ML-r2SCAN gives amorphous SiO2/HfO2 with a mixed-oxide dipole layer (50% Rb, 50% Li) (remark: a learned potential made the glass; this method failed a lab check; the HfO2 is largely crystalline) a ΔVT of -1.647 V.
ML-r2SCAN predicts that amorphous SiO2/HfO2 with a mixed-oxide dipole layer (75% Li, 25% Zr) (remark: a learned potential made the glass; this method failed a lab check; the HfO2 is largely crystalline) has a ΔVT of -0.739 V.
ML-r2SCAN gives amorphous SiO2/HfO2 with a mixed-oxide dipole layer (75% Ra, 25% Sr) (remark: a learned potential made the glass; this method failed a lab check; the HfO2 is largely crystalline) a ΔVT of -1.187 V.
ML-r2SCAN gives amorphous SiO2/HfO2 with a mixed-oxide dipole layer (75% In, 25% Ba) (remark: a learned potential made the glass; this method failed a lab check; the HfO2 is largely crystalline) a ΔVT of -0.603 V.
ML-r2SCAN gives amorphous SiO2/HfO2 with an oxide layer of 75% Sc and 25% Mg (remark: a learned potential made the glass; this method failed a lab check; the HfO2 is largely crystalline) a ΔVT of -0.185 V.
ML-r2SCAN gives amorphous SiO2/HfO2 with an oxide layer of 50% Mg and 50% W, at 3.6×10¹⁴ cations/cm² (remark: a learned potential made the glass; this method failed a lab check; the HfO2 is largely crystalline) a ΔVT of -0.200 V.
ML-r2SCAN gives (Ca,La)Ox-inserted amorphous SiO2/HfO2 at a cation dose of 3.6×10¹⁴ cm⁻² (50% Ca, 50% La) (remark: a learned potential made the glass; this method failed a lab check; the HfO2 is largely crystalline) a ΔVT of -0.789 V.
ML-r2SCAN predicts that amorphous SiO2/HfO2 with a mixed-oxide dipole layer (75% Ra, 25% In) (remark: a learned potential made the glass; this method failed a lab check; the HfO2 is largely crystalline) has a ΔVT of -1.015 V.
ML-r2SCAN gives amorphous SiO2/HfO2 with a mixed-oxide dipole layer (75% Dy, 25% Ce) (remark: a learned potential made the glass; this method failed a lab check; the HfO2 is largely crystalline) a ΔVT of -0.437 V.
ML-r2SCAN predicts that amorphous SiO2/HfO2 with a mixed-oxide dipole layer (75% Mg, 25% Pr) (remark: a learned potential made the glass; this method failed a lab check; the HfO2 is largely crystalline) has a ΔVT of -0.435 V.
ML-r2SCAN gives amorphous SiO2/HfO2 with a mixed-oxide dipole layer (50% Ge, 50% U) (remark: a learned potential made the glass; this method failed a lab check; the HfO2 is largely crystalline) a ΔVT of -0.202 V.
ML-r2SCAN gives amorphous SiO2/HfO2 with a mixed-oxide dipole layer (50% Nb, 50% Sn) (remark: a learned potential made the glass; this method failed a lab check; the HfO2 is largely crystalline) a ΔVT of -0.159 V.